Machine-learning estimates, not calculations

When Nd2O2Se(0001) [P-3m1] covered by PtS(101) [P4_2/mmc] is calculated with surrogate r2SCAN+rVV10, the interface separation energy is 1 J/m². When Pm-3m BaNbO3(100) on P6/mmm LaZn5(10-10) is calculated with surrogate r2SCAN+rVV10, the interface separation energy is 2.3 J/m². We ran surrogate r2SCAN+rVV10 on Ir(001) on TaB(101) (CrB structure) (remark: this method has passed no lab check, and failed one on pairs that react) and found that its work of interfacial separation per unit area is 5.2 J/m². We ran surrogate r2SCAN+rVV10 on R-3c LaAlO3(01-12) on P4/nmm BiOF(001) and found that its interface separation energy is 0.8 J/m². We ran surrogate r2SCAN+rVV10 on Bi2MgO6(101) [P4_2/mnm] covered by Cu2GeTe3(121) [Imm2] (remark: this method failed a lab check: work of separation) and found that its interface separation energy is 1.7 J/m². When TbN(100) [Fm-3m] covered by TiSi2(010) [Fddd] is calculated with surrogate r2SCAN+rVV10 (remark: this method failed a lab check: work of separation), the interface separation energy is 1.8 J/m². We ran surrogate r2SCAN+rVV10 on Nb3Sn(110) [Pm-3n] covered by Ru2Si(100) [Pnma] and found that its interface separation energy is 5.9 J/m². We ran surrogate r2SCAN+rVV10 on P63/mmc SrCuAs(10-10) on Pnma BaCeO3(010) and found that its interface separation energy is 0.9 J/m². We ran surrogate r2SCAN+rVV10 on Ba3P4(010) [Fdd2] covered by PdTe2(0001) [P-3m1] (remark: this method failed a lab check: work of separation) and found that its interface separation energy is 0.7 J/m². When Fm-3m CdF2(111) on I4/mcm AgAuF4(112) is calculated with surrogate r2SCAN+rVV10, the interface separation energy is 0.7 J/m². We ran surrogate r2SCAN+rVV10 on RbI(100) [Fm-3m] covered by V2C(110) [Pbcn] (remark: this method failed a lab check: work of separation) and found that its interface separation energy is 0.6 J/m². We ran surrogate r2SCAN+rVV10 on BaTiO3(100) [P4mm] covered by InS(100) [Pnnm] and found that its interface separation energy is 0.7 J/m². We ran surrogate r2SCAN+rVV10 on Co(0001) on Pb-ended PbTiO3(100) (tetragonal perovskite structure) (remark: this method failed a lab check: a work of adhesion's change between two substrates) and found that its work of interfacial separation per unit area is 1 J/m². When P63/mmc Ti2GaN(0001) on Fm-3m KF(100) is calculated with surrogate r2SCAN+rVV10 (remark: this method failed a lab check: work of separation), the interface separation energy is 0.3 J/m². We ran surrogate r2SCAN+rVV10 on CaIn2P2(0001) [P6_3/mmc] covered by InP(111)B [F-43m] and found that its interface separation energy is 1.9 J/m². We ran surrogate r2SCAN+rVV10 on RuS2(100) [Pa-3] covered by ZnSnP2(100) [I-42d] and found that its interface separation energy is 1.3 J/m².